Estimated by a model fitted to DFT

Compound; Method; Remark; Result
ThSe2(100) (Pnma) with a Mg2Sn(110) (Fm-3m) overlayer; surrogate r²SCAN+rVV10; -; work of separation per unit area 0.7 J m⁻²
I41/amd YSi2(001) on Fm-3m InTe(111); surrogate r²SCAN+rVV10; -; work of separation per unit area 1.07 J m⁻²
ScNi2(111) (Fd-3m) with a DyH2(111) (Fm-3m) overlayer; surrogate r²SCAN+rVV10; -; work of separation per unit area 2.43 J m⁻²
ScNi2(111) (Fd-3m) with a TbAs(100) (Fm-3m) overlayer; surrogate r²SCAN+rVV10; -; work of separation per unit area 2.36 J m⁻²
BAs(111)B (F-43m) with a CuInO2(01-12) (R-3m) overlayer; surrogate r²SCAN+rVV10; -; work of separation per unit area 1.16 J m⁻²
HoTl(111) (Pm-3m) with a Ta2C(0001) (P-3m1) overlayer; surrogate r²SCAN+rVV10; -; work of separation per unit area 3.19 J m⁻²
Im-3m K(110) on Pm-3m Cu3Au(110); surrogate r²SCAN+rVV10; -; work of separation per unit area 1.29 J m⁻²
Cu3NbSe4(110) (P-43m) with a Ti3B4(001) (Immm) overlayer; surrogate r²SCAN+rVV10; this method failed a lab check: work of separation; work of separation per unit area 1.82 J m⁻²
ZnGa2O4(100) (Fd-3m) with an AuZn(100) (Pm-3m) overlayer; surrogate r²SCAN+rVV10; this method failed a lab check: work of separation; work of separation per unit area 1.82 J m⁻²
CuPd(110) bonded to rock salt-type TaN(110); surrogate r²SCAN+rVV10; this method has passed no lab check, and failed one on pairs that react; interface separation energy 3.8 J m⁻²
ZrRh3(110) (Pm-3m) with a RuB2(100) (Pmmn) overlayer; surrogate r²SCAN+rVV10; -; work of separation per unit area 4.9 J m⁻²
Mg2Sn(111) (Fm-3m) with a Ru(10-11) (P63/mmc) overlayer; surrogate r²SCAN+rVV10; this method failed a lab check: work of separation; work of separation per unit area 2.41 J m⁻²